ML-r²SCAN with spin–orbit coupling predicts that PbS2 [Pnnm, No. 58] has a r2SCAN-calculated gap including spin-orbit effects of 0.43 eV.

ML-r²SCAN with spin–orbit coupling predicts that SrY2W4O16 [C2/c, No. 15] has a r2SCAN-calculated gap including spin-orbit effects of 4.08 eV.

ML-r²SCAN with spin–orbit coupling predicts that Cs6Rb4Na3H13 [P21/c] has a r2SCAN-calculated gap including spin-orbit effects of 3.09 eV.

ML-r²SCAN with spin–orbit coupling predicts that CdCuP2O7 [Imma] has a r2SCAN-calculated gap including spin-orbit effects of 1.56 eV.